Surrogate-model predictions for materials that may not exist (not calculations)

When O6 Sn2 Zr1 (P21/c, #14) is calculated with ML-r2SCAN, the static dielectric constant is 16.

When a missing silver atom in Ag1 Al1 Te4 Zn2 (I-42m, #121) is calculated with ML-HSE06 (remark: further charges may be stable), the transition level above valence band (0/-1) is 0.0 eV.

We ran ML-r2SCAN on amorphous Y40Sb40Al20 oxynitride with 6% N (remark: a learned potential made the glass) and found that its predicted gap with tail states is 3.0 eV.

When Ga1 O1 Th1 (Cmcm, #63) is calculated with ML-r2SCAN, the predicted band gap is 0.0 eV.